The numbers that follow are not calculations or measurements: all are machine-learned estimates of what the specified method would give. Some random noise has been added.

In the ML-predicted HSE06 description of an extra Pt atom between lattice sites attached to the Sn2V cluster in α-Ge, the sequential binding energy (energy with which the preformed neutral cluster holds one further neutral interstitial) is 3.3 eV.
For the relaxed work of separation (cost per unit area of detaching the film, with the impurity on the more favourable face) for an interface holding 7.5e14 atoms/cm² of F between Bi(0001) and baddeleyite-type ZrO2(-111) (remark: not checked against measurements), the ML-predicted r2SCAN value is 0.84 J/m^2.
Note that the ML-predicted HSE06 pair binding energy (isolated defects minus complex) for neutral pair from neutral constituents for Au on Si's site next to Na on Hf's site in HfSiO4 (I41/amd) is 1.32 eV.
Going by ML-predicted r2SCAN, the interface segregation energy (referenced to the dopant inside the semiconductor, negative if the best interface site attracts it) for an interstitial Zn atom sitting between the NiSi film and the SiGe(110) surface (remark: an idealized interface) should be about -2.06 eV.
